ML-r2SCAN gives FeY on amorphous Al2O3 with 7 O/nm² between them (remark: a learned potential made the glass; this method failed a lab check) an effective workfunction Φ_eff of 3.26 eV.
ML-r²SCAN+rVV10 gives NaTlAgCl3 (space group P21/m) a hole effective mass of 2.69 m_e.
ML-RPBE predicts that Ni₂GeSn(110) surface (space group Fm3̄m, cubic) has a DFT-RPBE OH adsorption energy of 0.29 eV.
ML-r²SCAN+D3 gives a-Sb₅₁Si₄Se₃₇S₈ (remark: a learned potential made the glass) an E_form of -0.13 eV/atom.
ML-r2SCAN predicts that LaPdRh₃B (space group P6/mmm, hexagonal) has a plasma energy of 3.95 eV.
ML-r2SCAN predicts that the neutral oxygen vacancy (V_{O}) in Gd₃Lu₄ScH₈O₈ (space group P4̄, tetragonal) (O-rich) has a defect formation enthalpy ΔHf of 6.49 eV.
ML-r2SCAN predicts that Ca₂Cu₂Sn₃ (space group Cmcm, orthorhombic) has an electrical resistivity at 300 K of 29.7 uOhm cm.
ML-r²SCAN with HSE06 band edges gives TaIr₃ on top of 3C-SiC(110) (remark: this method failed a lab check) a Schottky barrier to the conduction band of 0.76 eV.
ML-r2SCAN predicts that ThPtAl(112̄1) surface (space group P6̄2m, hexagonal) has a surface energy per unit area of 1.40 J/m².
ML-r²SCAN+D3 gives a-Ge₄₂Si₆Se₅₂ (remark: a learned potential made the glass) an E_form of -0.16 eV/atom.
ML-r2SCAN gives SrLaZn₈Rh₄(112̄0) surface (space group R3̄, rhombohedral) a vacuum work function of 3.62 eV.
ML-r2SCAN gives Co₄Ni₁₅Pt₁₀W (space group P1, triclinic) an estimated E_gap of 0.00 eV.
ML-r²SCAN+rVV10 gives C₁₀H₁₈Cl₂O₂ (space group P2₁, monoclinic) a hole effective mass of 9.3 m_e.
ML-r2SCAN predicts that Sb₃Te₁₀Pd₅(101̄1) surface (space group P3̄m1, trigonal) has a vacuum work function of 4.83 eV.
ML-r2SCAN predicts that Ni₃Sn₄ on top of AlAs(001) has an interfacial energy of 0.99 J/m².
ML-r²SCAN+rVV10 gives C₁₃H₆Br₅Y (space group P1̄, triclinic) a CBM effective mass of 3.9 m_e.
ML-r2SCAN predicts that paired Zn-on-Nb and Nb-on-Zn antisites in Nb₂ZnC (space group P6₃/mmc, hexagonal) (charge: 0) has a site-exchange energy for two neighboring atoms of 3.32 eV.
ML-r2SCAN gives Cs₂TlGa₃F₁₂ (space group R3̄m, rhombohedral) a clamped-ion dielectric permittivity ε(∞) of 2.36.
ML-r²SCAN with HSE06 band edges predicts that Ca₂In on top of 3C-SiC(100) (remark: this method failed a lab check) has a Schottky barrier to the conduction band of 0.48 eV.
ML-r2SCAN gives KTaSb₂O₆ (space group Pnma, orthorhombic) a shear modulus μ of 31.7 GPa.
ML-r2SCAN gives TlGaO₂ (space group R3̄m, rhombohedral) a shear modulus μ of 54 GPa.
ML-r²SCAN+rVV10 predicts that the neutral calcium vacancy (V_{Ca}) in Ca₄As₂O (space group I4/mmm, tetragonal) (Ca-rich) has a defect formation enthalpy ΔHf of 4.13 eV.
ML-r²SCAN+U gives Y2WO6 (space group P-62c) a shear modulus μ of 67 GPa.
ML-r²SCAN+U predicts that the neutral sulfur vacancy (V_{S}) in CaTh(BS₃)₂ (space group R3̄, rhombohedral) (S-rich) has a defect formation enthalpy ΔHf of 3.86 eV.
ML-r2SCAN gives amorphous 71SiO₂-16.8Al₂O₃-7.1Na₂O-5.2B₂O₃ (mol%) (remark: a learned potential made the glass) a DC dielectric constant of 4.98.
ML-r2SCAN predicts that BiTeSe(401̄) surface (space group C2/m, monoclinic) has a VBM depth below vacuum of 5.12 eV.
ML-r²SCAN+D3 predicts that amorphous Sb27Ge73 (remark: a learned potential made the glass) has an E_form of -0.05 eV/atom.
ML-r2SCAN gives crystalline TaYN2 on amorphous Al2O3 with 7 O/nm² between them (remark: a learned potential made the glass) an unrelaxed interfacial separation energy per unit area of 3.77 J/m².
ML-HSE06 predicts that the (0001) surface of SiPCl (space group P63) (from the bulk band edges) has a VBM depth below vacuum of 7.00 eV.
ML-r2SCAN predicts that Y₆Hf₂Ga₂Sn₃(101̄0) surface (space group P6₃/mcm, hexagonal) has a surface energy per unit area of 1.17 J/m².
ML-r²SCAN+rVV10 with HSE06 band edges predicts that the Cd(0001)–ML MoSSe (S side down) interface (remark: this method failed a lab check) has a Schottky barrier to the conduction band of 0.17 eV.
ML-RPBE gives Cu₄Ge₃P₅(001) surface (space group P4̄2m, tetragonal) an energy of hydrogen adsorption with the revised Perdew–Burke–Ernzerhof (RPBE) functional of -0.23 eV.